# Approximate values from a learned model for real and hypothetical materials (not calculations)

At the ML-HSE06 on a learned potential's paths level, O vacancy diffusion in pyrochlore Lu2O7Sn2 (ion charge: -2, path: the easiest) shows an E_mig of 0.7 eV.
According to ML-r2SCAN on a learned potential's paths, diffusion of interstitial Ge in Cu2Ge4LuScY3 (P4mm, #99) (path: the easiest) has an E_mig of 0.8 eV.
At the ML-r2SCAN on a learned potential's paths level, Mg migration by the vacancy mechanism in MgAl4S7 (F-43m) (charge: 1, path: the easiest) shows an E_mig of 0.9 eV.
According to ML-HSE06 on a learned potential's paths, O migration by the vacancy mechanism in CoO (P4/nmm) (charge: -2, path: the easiest) has an E_mig of 1.3 eV.
At the ML-r2SCAN on a learned potential's paths level, Zn vacancy diffusion in La2SrZn3 (Ibam, #72) (path: the easiest) shows an E_mig of 0.8 eV.
According to ML-r2SCAN on a learned potential's paths, Sr migration by the interstitial mechanism in SrNi2P2 (I4/mmm) (path: the easiest) has an E_mig of 0.6 eV.
According to ML-HSE06 on a learned potential's paths, Y vacancy diffusion in CuGeSe3Y (Cmcm, #63) (ion charge: 1, path: the easiest) has an E_mig of 1.5 eV.
At the ML-r2SCAN on a learned potential's paths level, diffusion of interstitial O in Nb4O11Ra4 (P4/mmm, #123) (path: the easiest) shows an E_mig of 0.8 eV.
At the ML-r2SCAN on a learned potential's paths level, diffusion of interstitial Rb in H6O19Rb2Si6U (I4/mmm, #139) (ion charge: 1, path: the easiest) shows an E_mig of 0.9 eV.
According to ML-r2SCAN on a learned potential's paths, Sc migration by the vacancy mechanism in Sc2SiAs (I41/amd) (path: the easiest) has an E_mig of 1.7 eV.
At the ML-HSE06 on a learned potential's paths level, diffusion of interstitial Nb in NbTcTe (F-43m, #216) (ion charge: 2, path: the easiest) shows an E_mig of 1.1 eV.
At the ML-r2SCAN on a learned potential's paths level, O vacancy diffusion in Bi2O2Te (I4/mmm, #139) (ion charge: -2, path: the easiest) shows an E_mig of 0.5 eV.
According to ML-r2SCAN+rVV10 on a learned potential's paths, Y vacancy diffusion in S5SbY5 (C2/m, #12) (path: the easiest) has an E_mig of 2.0 eV.
According to ML-r2SCAN on a learned potential's paths, B vacancy diffusion in B2GeMg2Rh5 (P4/mbm, #127) (path: the easiest) has an E_mig of 2.4 eV.
At the ML-r2SCAN on a learned potential's paths level, Ni vacancy diffusion in NiSi2 (Cmce, #64) (path: the easiest) shows an E_mig of 1.8 eV.
At the ML-HSE06 on a learned potential's paths level, Ag vacancy diffusion in AgInSe3Zn (Cm, #8) (ion charge: 1, path: the easiest) shows an E_mig of 0.7 eV.
At the ML-HSE06 on a learned potential's paths level, B migration by the vacancy mechanism in BGdSe3 (Pnma) (charge: 3, path: the easiest) shows an E_mig of 0.9 eV.
At the ML-HSE06 on a learned potential's paths level, diffusion of interstitial Ag in Ag2AlGaO6Zn2 (Cmc2_1, #36) (ion charge: 1, path: the easiest) shows an E_mig of 0.1 eV.
At the ML-r2SCAN on a learned potential's paths level, Al migration by the vacancy mechanism in Zr3Al4Si6 (R-3m) (path: the easiest) shows an E_mig of 0.8 eV.
According to ML-HSE06 on a learned potential's paths, Bi migration by the vacancy mechanism in BiCrBPTe6 (R3) (charge: 3, path: the easiest) has an E_mig of 1.5 eV.
According to ML-r2SCAN on a learned potential's paths, Zn vacancy diffusion in S7TeZn8 (F-43m, #216) (ion charge: 2, path: the easiest) has an E_mig of 1.1 eV.
At the ML-r2SCAN on a learned potential's paths level, N migration by the vacancy mechanism in Sc2TeN2 (I4/mmm) (path: the easiest) shows an E_mig of 1.2 eV.
At the ML-r2SCAN on a learned potential's paths level, In vacancy diffusion in Cu2InMg15Zn2 (P4/mmm, #123) (path: the easiest) shows an E_mig of 1.3 eV.
At the ML-HSE06 on a learned potential's paths level, Zn vacancy diffusion in CN2Zn (I-42d, #122) (ion charge: 2, path: the easiest) shows an E_mig of 0.6 eV.